Surrogate-model predictions

ZnSe (111)A (F-43m) on a BaS3 (100) (P-42_1m) substrate by ML-predicted r2SCAN+rVV10 -> work of separation 0.7 J/m²
P3121 GeO2(10-10) on Pnma SnSe(100) by ML-predicted r2SCAN+rVV10 -> work of separation 1 J/m²